NiIrSi2 in Pmn21, (101) surface / ML-RPBE / S adsorption energy (RPBE) -1.05 eV
SnRuMn₂ (1 0 0) in Pmmn / ML-r2SCAN / surface energy σ 1.32 J m⁻²
interface between ruthenium and N-terminated diamond(111) / ML-r2SCAN with HSE06 band edges (remark: this method failed a lab check) / n-type Schottky barrier 2.08 eV
Ca₂AsF (0 1 1̄) in P1̄ / ML-r2SCAN / valence band maximum below the vacuum level 3.50 eV
ML MoSSe (S side down) contacted by antimony(011̄2) / ML-r2SCAN+rVV10 / unrelaxed work of separation W_sep 0.37 J m⁻²
SnBeTl₂F₆ (0 0 1) in P1 / ML-r2SCAN / surface energy σ 0.14 J m⁻²
RhLaO₃ in Pnma, Nb incorporated on the La sublattice (NbLa), Δμ at the growth limit of lowest defect ΔHf / ML-r2SCAN with HSE06 band edges (remark: further charges may be stable) / ΔHf (EF = E_VBM + Eg/2) 2.69 eV
monoclinic CuAl(001) on L-Mg₂NF(001) / ML-r2SCAN+rVV10 with HSE06 band edges (remark: this method failed a lab check) / n-type Schottky barrier 1.34 eV
SnCdF₆ in R3̄, Sb incorporated on the Sn sublattice (SbSn) / ML-HSE06 (remark: further charges may be stable) / trap level Et − Ev (+/0) 5.34 eV
interface between TaCr₂ and silicon(001), with Ba segregated at the interface / ML-r2SCAN with HSE06 band edges (remark: this method failed a lab check) / n-type Schottky barrier 0.32 eV
crystalline WSrC₂/a-HfO₂ / ML-r2SCAN (remark: a learned potential made the glass; this method failed a lab check) / effective workfunction Φ_eff 3.64 eV
CAsOF₇ in Cm / ML-r2SCAN+rVV10 / incompressibility 12.1 GPa
largely disordered Al₃Hf/a-HfSiO₄ / ML-r2SCAN (remark: a learned potential made the glass; this method failed a lab check) / effective workfunction Φ_eff 3.88 eV
tetragonal TiGa₃(112) on zinc-blende beryllium telluride (110) / ML-r2SCAN+rVV10 with HSE06 band edges (remark: this method failed a lab check) / n-type Schottky barrier 1.39 eV
non-crystalline Zn₀.₃₈Nb₀.₃₂Si₀.₃Ox / ML-r2SCAN+rVV10 (remark: a learned potential made the glass) / energy of formation from the elements -2.53 eV/atom
PtMnSr₂O₆ in P2₁/c, neutral missing O atom (VO), O-rich conditions / ML-r2SCAN / E_form 2.46 eV
SnMg₃Cs₄Cl₁₂ in Im3̄m / ML-r2SCAN+rVV10 / effective mass of electrons 0.97 mₑ
ordered Cd₀.₅Zn₀.₅Te in P3m1, Tb incorporated on the Zn sublattice (TbZn), Δμ at the growth limit of lowest defect ΔHf / ML-r2SCAN+rVV10 with HSE06 band edges (remark: further charges may be stable) / ΔHf (EF = E_VBM + Eg/2) 1.00 eV
HfMg₄N₄ (1 0 1̄) in P1̄ / ML-r2SCAN / valence band maximum below the vacuum level 4.04 eV
V in Co at 400 K / ML-r2SCAN / Gibbs free energy of grain boundary segregation -0.19 eV
crystalline Zr₃AlC₄/a-Al₂O₃ / ML-r2SCAN (remark: a learned potential made the glass) / unrelaxed work of separation 2.93 J m⁻²
interface between erbium monosilicide and SiGe(110) / ML-r2SCAN with HSE06 band edges (remark: this method failed a lab check; 4f levels left out) / n-type Schottky barrier 0.68 eV
Rh₃NaSe₃ in Pnma / ML-HSE06 / estimated VBM–CBM gap 0.00 eV
ML MoSi₂N₄ contacted by bismuth(0001) / ML-r2SCAN+rVV10 with HSE06 band edges (remark: this method failed a lab check) / n-type Schottky barrier 0.30 eV